Co<sub>2</sub>Y<sub>2</sub>O<sub>5</sub> in C2/m, vacant oxygen site; ML-DD-RSH-CAM (remark: further charges may be stable); transition level above valence band (+1/0): 2.96 eV
La12Hf5Si4N6 in Pmmm; ML-r²SCAN; energy of formation: -1.05 eV per atom